Surrogate-model predictions

## Hf2Te(001)/Pd16S7(110)
estimated r²SCAN+rVV10 results
work of interfacial separation: 2.3 J/m²

## NiSi3P4(100)/Ca3VN3(100)
estimated r²SCAN+rVV10 results
work of interfacial separation: 1.57 J/m²

## PdSe2(001)/LiBr(100)
estimated r²SCAN+rVV10 results
work of interfacial separation: 0.22 J/m²

## YSi(010)/LaAsTe(001)
estimated r²SCAN+rVV10 results
remark: this method failed a lab check: work of separation
work of interfacial separation: 1.43 J/m²

## MoO3(100)/KrF2(101)
estimated r²SCAN+rVV10 results
work of interfacial separation: 0.14 J/m²

## CuScO2(11-22)/LiBr(110)
estimated r²SCAN+rVV10 results
work of interfacial separation: 0.99 J/m²

## Pnma IrGe(001) on Fd-3m Co3O4(100)
estimated r²SCAN+rVV10 results
remark: this method failed a lab check: work of separation
work of interfacial separation: 2.68 J/m²

## Pd3Sn(111)/TeO3(0001)
estimated r²SCAN+rVV10 results
remark: this method failed a lab check: work of separation
work of interfacial separation: 2.48 J/m²

## I4/mcm Nb5Si3(110) on Pm-3m ThRh3(110)
estimated r²SCAN+rVV10 results
work of interfacial separation: 5.01 J/m²

## ZnPtF6(01-12)/NaScO2(0001)
estimated r²SCAN+rVV10 results
work of interfacial separation: 1.01 J/m²

## Li(110)/Sr2TiO4(110)
estimated r²SCAN+rVV10 results
remark: this method failed a lab check: work of separation
work of interfacial separation: 1.09 J/m²

## Fm-3m MnS(100) on P-1 HfZrO4(001) [baddeleyite (001)]
estimated r²SCAN+rVV10 results
work of interfacial separation: 1.57 J/m²

## Ga3PO7(11-20)/SrBi2O4(100)
estimated r²SCAN+rVV10 results
work of interfacial separation: 1.01 J/m²

## K(110) on a C54-structured TiSi2(010) substrate
estimated r²SCAN+rVV10 results
remark: this method has passed no lab check, and failed one on pairs that react
work of separation (WoS): 1.14 J/m²

## Hf5Ge3(10-10)/TlBr(110)
estimated r²SCAN+rVV10 results
remark: this method failed a lab check: work of separation
work of interfacial separation: 1.48 J/m²

## Pm-3m RuAl(100) on Pm-3m ScRh3(110)
estimated r²SCAN+rVV10 results
work of interfacial separation: 4.62 J/m²